ML-r²SCAN predicts that LaHF10B2 (space group No. 11) has a density of states effective mass of holes of 13.4 m0.